Properties predicted by machine learning for real and hypothetical materials:

| Formula | Symmetry | Functional | Predicted energy gap [eV] |
|---|---|---|---|
| NiLa2GeO6 | P2_1/c | ML-HSE | 4.90 |